Crystal; Space group; System; Theory; Remark; Result
NaI (100)/RbI (100) stack, coincidence cell 2; -; -; ML-r2SCAN+rVV10 with HSE06 band edges; -; valence-band edge of the film above that of the substrate 0.2 eV
Au1 In1 Pd1 Pt1; F4̄3m, no. 216; -; ML-r2SCAN; -; formation energy from the elements -0.4 eV per atom
EuZnGa5Ge4; I4/mmm; (103) surface; ML-r2SCAN; -; electron work function 4.1 eV
TbCuPu2O8; P-1; (010) surface; ML-r2SCAN; 4f levels left out; E_vac − E_VBM 6.3 eV
Ge–Sb–Te glass (19 at.% Ge, 28 at.% Sb and 53 at.% Te); -; -; ML-r2SCAN+rVV10; a learned potential made the glass; formation energy per atom 0.0 eV per atom
Ga–Al–As–Te glass (23 at.% Ga, 5 at.% Al, 12 at.% As and 60 at.% Te); -; -; ML-r2SCAN+rVV10; a learned potential made the glass; Young's modulus 25 GPa
Sb (0001) deposited on AlF₃ (101̄0); -; -; ML-r2SCAN+rVV10 with HSE06 band edges; -; barrier height ΦBn 2.2 eV
amorphous Zr0.8Mg0.2O1.8 on GaP; -; -; ML-r2SCAN with hybrid band edges; "a learned potential made the glass; this method failed a lab check"; conduction-band edge of the insulator above that of the semiconductor 1.1 eV